* Ca5Si3/N-terminated diamond (001) stack: ML-r2SCAN with HSE06 band edges (remark: this method failed a lab check) Schottky barrier Φn 3.4 eV
* glassy GaSiAsS (atomic ratio Ga:Si:As:S = 11:5:43:41): ML-r2SCAN+D3 (remark: a learned potential made the glass) estimated Eg excluding tail states 1.7 eV
* CrRh2Ir (Ama2), (113) surface: ML-r2SCAN specific surface energy 2.5 J/m^2
* Rb2GeBr2F4 (I4/mmm, #139): ML-r2SCAN+rVV10 estimated bandgap energy 4.2 eV
* TbSe2 (P4/nmm, #129), (110) face: ML-r2SCAN+rVV10 E_vac − EF 4.3 eV
* TiVSe2I2 (Imm2): ML-HSE06 estimated bandgap energy 1.1 eV
* SrCd3O4 (Pmc21, #26), (010) face: ML-RPBE E_ads of OOH (RPBE) 4.0 eV
* Ni2ZnSi (P4/mmm, #123): ML-r2SCAN B0 191 GPa
* Si3B13Pd3O28 (C2, #5): ML-r2SCAN B0 79 GPa
* glassy Ga–B–Hf–O (31.4 at.% Ga, 4.3 at.% B, 3.5 at.% Hf and 60.7 at.% O): ML-r2SCAN with HSE06's shift (remark: a learned potential made the glass; this method failed a lab check) estimated Tauc band gap 3.9 eV
* Hf3BN2 (Immm), B and Hf on each other's sites, charge: 0: ML-r2SCAN antisite pair formation energy (nearby sites) 10.8 eV
* SiO2/HfO2 (amorphous, oxide dipole layer with Pb/Ta = 75/25): ML-r2SCAN (remark: a learned potential made the glass; this method failed a lab check; the HfO2 is largely crystalline) threshold voltage shift -0.73 V
* Sb4Si9Te87 glass: ML-r2SCAN+D3 (remark: a learned potential made the glass) formation energy 0.1 eV atom⁻¹
* LiIn7Nb8F48 (R-3), at 300 K: ML-r2SCAN lattice thermal conductivity κ_pure of isotopically pure material 0.4 W/mK
* Sc2V4Zn3N3 (C2/c, #15): ML-r2SCAN B0 155 GPa
* film of CuAlS2 (110) on SrBi2Ta2O9 (100): ML-r2SCAN+rVV10 with HSE06 band edges valence band lineup (CuAlS2 measured from SrBi2Ta2O9) 2.2 eV
* Ba2Sr2As2O (I4/mmm, #139): ML-r2SCAN and r2SCAN+rVV10 high-frequency dielectric constant ε∞ 7.2
* InGa3Sb3P (Pmn21, #31), (110) face: ML-r2SCAN specific surface energy 0.5 J/m^2
* gold containing dissolved thallium at 600 kelvin: ML-r2SCAN ΔG_seg (bulk → GB) -0.4 eV
* Ca3Y5Se8 (R-3m, #166), (10-14) face: ML-r2SCAN specific surface energy 0.5 J/m^2
* Rb2Si11N6O7 (P42/mnm, #136): ML-r2SCANh high-frequency dielectric constant ε∞ 3.6
* SrBiBSe4 (C2/m, #12), missing Se atom: ML-HSE06 (remark: further charges may be stable) transition level ε(1+/0) measured from the VBM 1.4 eV
* Cu (001) bonded to orthorhombic perovskite-structured SrHfO3 (001): ML-r2SCAN+rVV10 (remark: this method failed a lab check) work of interfacial separation per unit area 1.3 J/m^2
* Ga (010) bonded to HfO2 (−111) (baddeleyite type): ML-r2SCAN+rVV10 (remark: this method failed a lab check) work of interfacial separation per unit area 0.9 J/m^2
* Hf2Ga3Ag6B3O16 (P212121, #19): ML-HSE06, on the structure from r2SCAN+U high-frequency dielectric constant ε∞ 4.1
* Ba2Sr(BO3)2 (C2/m, #12): ML-HSE06 estimated bandgap energy 5.6 eV
* HfZr5P4N (P1, #1): ML-r2SCAN E_form -1.5 eV atom⁻¹
* Zr2RuB6 (Pbam, #55): ML-r2SCAN B0 260 GPa
* ScZrMnIn (P4/nmm): ML-r2SCAN elastic shear modulus 41 GPa
* VZnSn2 (P4/nmm, #129): ML-PBEsol+SOC ρ(300 K) 63 μΩ cm
* LaPtSbO6 (P312), neutral Sb vacancy, Sb-rich: ML-r2SCAN ΔEf 9.4 eV
* ScInIrO6 (P321, #150): ML-r2SCAN E_form -1.9 eV atom⁻¹